Estimated by a model fitted to DFT

Crystal, Space group, System, Theory, Result
MgO (magnesium oxide), -, defect pair of La substituting for Mg and a Mn interstitial defect, ML-estimated HSE06, "binding energy (Fermi energy at the conduction band edge, > 0 is attractive) 0.83 eV"
rhombohedral LaAlO3, R-3c, B on Al's site next to Ca on La's site, ML-HSE06, "binding energy (neutral pair from neutral constituents, > 0 is attractive) 0.51 eV"
diamond (carbon), -, defect pair of P on a lattice site and a K interstitial defect, ML-estimated HSE06, "binding energy (P_C× + Kᵢ• -> (P_C-Kᵢ)•, > 0 is attractive) 0.08 eV"
alpha-quartz silica, P3₂21, defect pair of F substituting for O and Na substituting for Si, ML-HSE06, "binding energy (F_O• + Na_Si× -> (F_O-Na_Si)•, > 0 is attractive) 2.73 eV"